Predictions of a model fitted to DFT for materials that may not exist (not first-principles results)

Q: What does ML-r²SCAN with HSE06's shift give for amorphous 56Ta2O5-34Y2O3-10Al2O3 (mol%) (remark: a learned potential made the glass; this method failed a lab check)?
A: The n (λ = 633 nm) is 2.035.

Q: What does ML-DFT-r2SCAN give for Cs3Li2Pd4F18 (Fd-3m)?
A: The N(EF) is 0.151 per eV per atom.